Approximate values from a learned model for possibly hypothetical materials (not calculations)

When P-4m2 InGaAs2(112) [zincblende (110)] on R-3m LiRhO2(10-14) is calculated with ML-r2SCAN+rVV10 with HSE06 band edges, the valence offset (film less substrate) is 0.83 eV.
When RaFe₃TcSe₃O₄ in Cc is calculated with ML-r2SCAN+U, the energy of formation is -1.40 eV/atom.
We ran ML-r²SCAN on SrPt₃ZnB in P6/mmm, #191 and found that its plasma frequency is 4.62 eV.
When amorphous Ta$_{20.4}$W$_{7.2}$O$_{72.5}$ is calculated with ML-r2SCAN+rVV10 (remark: a learned potential made the glass), the formation energy is -2.80 eV/atom.
When amorphous germanium-arsenic-tellurium (4 at.% Ge, 15 at.% As and 81 at.% Te) is calculated with ML-r2SCAN with HSE06's shift (remark: a learned potential made the glass; this method failed a lab check), the predicted Tauc gap is 0.58 eV.
When a rhodium (111)/Ca-terminated calcium zirconate (010) (orthorhombic perovskite type) stack is calculated with ML-r2SCAN+rVV10 with HSE06 band edges, the electron barrier is 2.37 eV.
We ran ML-r2SCAN+rVV10 on a platinum (001)/Nb-terminated niobium diboride (0001) (aluminium diboride type) stack (remark: this method failed a lab check) and found that its work of separation is 6.18 J/m².
We ran ML-r²SCAN on amorphous arsenic-selenium-sulfur (39 at.% As, 23 at.% Se and 38 at.% S) (remark: a learned potential made the glass) and found that its static dielectric constant is 9.5.
When GeS2 in P-3m1 is calculated with ML-r2SCAN+rVV10, the mean lattice thermal conductivity with one isotope of each element at 300 K by the Boltzmann equation in r2SCAN is 10.1 W/(m K).
We ran ML-r²SCAN on ZrTi2Ge in I-4 and found that its phonon-limited resistivity at 300 K is 141 μΩ cm.
We ran ML-r²SCAN on the amorphous SiO$_2$/HfO$_2$ interface modified by an oxide layer of 75 at.% Gd and 25 at.% Ce on a cation basis (remark: a learned potential made the glass; this method failed a lab check; the HfO2 is largely crystalline) and found that its threshold shift is -0.478 V.
When a palladium (111)/platinum silicide (210) (MnP type) stack is calculated with ML-r2SCAN+rVV10 (remark: this method failed a lab check), the work of separation is 3.50 J/m².
We ran ML-r2SCAN+rVV10 on RaLa3Y2S6 in C2/m and found that its plasma frequency is 4.06 eV.
We ran ML-HSE06 on germanium on the antimony site (GeSb) in tetragonal Ga$_4$GeSb$_2$Te in No. 121 (remark: further charges may be stable) and found that its transition level above valence band (0/-1) is 0.00 eV.
When Rb2LiAgSeS in P312 is calculated with ML-r2SCAN+rVV10, the mean electron mass is 0.34 m_e.
When triclinic Tl$_3$As$_4$OBr$_2$Cl$_4$F$_7$(1$\bar{1}$0) in No. 1 is calculated with ML-r²SCAN, the surface energy is 0.08 J/m2.